{"formula": "TiFeIrZn", "sg": "I-4m2", "xc": "ML-r2SCAN", "predicted bandgap energy [eV]": 0.00}
{"formula": "amorphous Ge17S34Se49", "xc": "ML-r2SCAN+D3", "remark": "a learned potential made the glass", "per-atom formation energy [eV atom⁻¹]": -0.07}
{"formula": "ZrInS", "sg": "Im-3m", "xc": "ML-r2SCAN+rVV10", "intraband plasma frequency [eV]": 4.85}
{"formula": "Ag3VSe4", "sg": "P-43m", "case": "(100) surface, from the bulk band edges", "xc": "ML-HSE06", "IP [eV]": 4.76}
{"formula": "Sr2Y3Pd2 (20-1)", "sg": "C2/m", "xc": "ML-r2SCAN", "WF [eV]": 2.65}
{"formula": "FeNiB glass (atomic ratio Fe:Ni:B = 82:9:9)", "xc": "ML-r2SCAN", "remark": "a learned potential made the glass", "density [g cm⁻³]": 7.62}
{"formula": "Se16H28N2O10NiS4", "sg": "P-1", "xc": "ML-HSE06", "predicted bandgap energy [eV]": 2.12}
{"formula": "SrNbBa6", "sg": "R-3m", "xc": "ML-r2SCAN", "remark": "without LO-TO splitting", "maximum zone-center phonon frequency (no LO-TO splitting) [cm-1]": 138}
{"formula": "La12Ta3SbO28", "sg": "C2/m", "xc": "ML-HSE06", "predicted bandgap energy [eV]": 4.95}
{"formula": "a-Al2O3–Pt3Rh interface, interfacial oxygen 2 nm⁻²", "xc": "ML-r2SCAN", "remark": "a learned potential made the glass; this method failed a lab check", "effective work function [eV]": 5.72}
{"formula": "LaSbO4", "sg": "P21/c", "case": "W incorporated on the Sb sublattice (WSb)", "xc": "ML-DD-RSH-CAM", "remark": "further charges may be stable", "trap level Et − Ev (0/1+) [eV]": 4.69}
{"formula": "NiW glass (atomic ratio Ni:W = 53:47)", "xc": "ML-r2SCAN", "remark": "a learned potential made the glass", "density [g cm⁻³]": 15.05}
{"formula": "interface between AgMg(110) and B2O3(01−11)", "xc": "ML-r2SCAN+rVV10 with HSE06 band edges", "electron barrier height [eV]": 2.38}
{"formula": "Sc4CuPd2Ag", "sg": "R-3m", "xc": "ML-r2SCAN", "intraband plasma frequency [eV]": 5.27}
{"formula": "fcc Pd(111)/hexagonal PbI2(0001) [4H polytype] interface", "xc": "ML-r2SCAN+rVV10 with HSE06 band edges", "remark": "this method failed a lab check", "electron barrier height [eV]": 0.21}
{"formula": "RhIr2Ga6", "sg": "P-3m1", "xc": "ML-r2SCAN", "K0 [GPa]": 148}
{"formula": "BaYCuSe3", "sg": "Cmcm", "case": "N on Se's site", "xc": "ML-DD-RSH-CAM", "remark": "further charges may be stable", "trap level Et − Ev (1-/0) [eV]": 0.52}
{"formula": "Ho5Os4Ge10", "sg": "P4/mbm", "xc": "ML-r2SCAN", "K0 [GPa]": 129}
{"formula": "amorphous Si–La–Al–O–N (22 at.% Si, 14.9 at.% La, 4.6 at.% Al, 29.3 at.% O and 29.3 at.% N)", "xc": "ML-r2SCAN+rVV10", "remark": "a learned potential made the glass", "E-modulus [GPa]": 113}
{"formula": "CuZn2Ga", "sg": "Cmcm", "xc": "ML-r2SCAN", "K0 [GPa]": 99}
{"formula": "Y4FeSb2S10", "sg": "Pbcm", "case": "yttrium–antimony anti-site defect pair, charge: 0", "xc": "ML-r2SCAN", "total energy change on exchanging the positions of two nearby atoms [eV]": 0.50}
{"formula": "GaZrF7", "sg": "Pnma", "case": "F monovacancy (VF)", "xc": "ML-HSE06", "remark": "further charges may be stable", "trap level Et − Ev (1-/0) [eV]": 7.04}
{"formula": "Cu2InGaO4", "sg": "P-3m1", "case": "Mo on Ga's site, in the growth that favours it most", "xc": "ML-r2SCAN with HSE06 band edges", "remark": "further charges may be stable", "defect formation energy with EF halfway between the VBM and CBM [eV]": 1.28}
{"formula": "CaMnCrF7 (110)", "sg": "Pm-3m", "case": "from the bulk band edges", "xc": "ML-HSE06", "IP [eV]": 7.86}
{"formula": "CdGaSbSe", "sg": "R3m", "case": "Mg incorporated on the Ga sublattice (MgGa)", "xc": "ML-r2SCAN+rVV10 with HSE06 band edges", "remark": "further charges may be stable", "trap level Et − Ev (1-/0) [eV]": 0.01}
{"formula": "C13H12FNO4", "sg": "P-1", "case": "(10-1) surface", "xc": "ML-r2SCAN+rVV10", "specific surface energy [J m-2]": 0.14}
{"formula": "Ba4GaSbO8", "sg": "Cmmm", "case": "T = 300 K", "xc": "ML-r2SCAN", "lattice thermal conductivity without isotope scattering [W/(m K)]": 4.2}
{"formula": "amorphous BaTeS (atomic ratio Ba:Te:S = 34:62:4)", "xc": "ML-r2SCAN with HSE06's shift", "remark": "a learned potential made the glass; this method failed a lab check", "predicted optical band gap Eg from the Tauc plot [eV]": 1.55}
{"formula": "SmCo2Sn2 (001)", "sg": "I4/mmm", "xc": "ML-RPBE", "H adsorption energy (RPBE) [eV]": -0.06}
{"formula": "La2Ti3O9", "sg": "P2/m", "case": "Ti monovacancy (VTi)", "xc": "ML-HSE06", "remark": "further charges may be stable", "trap level Et − Ev (1-/0) [eV]": 1.39}
{"formula": "AgCu2NbSe4", "sg": "P-42m", "xc": "ML-HSE06", "optical permittivity ε_opt": 5.92}
{"formula": "Sc2Ti2O7 (331)", "sg": "Fd-3m", "xc": "ML-r2SCAN", "specific surface energy [J m-2]": 1.07}